ML-HSE predicts that orthorhombic CuInZrTe2Se (space group Cmcm, orthorhombic) has a predicted VBM–CBM gap of 0.2 eV.

ML-r2SCAN+rVV10 with HSE06 band edges gives ML MoS2 supported on 1T-TaS2 (remark: this method failed a lab check) a barrier height Φ_Bn of 1.1 eV.